Output of a DFT surrogate for materials that may not exist (not calculations).

(2 0 1) Rh6WZr surface (P4/mmm) / ML-RPBE / adsorption energy of atomic hydrogen at the GGA-RPBE level -0.66 eV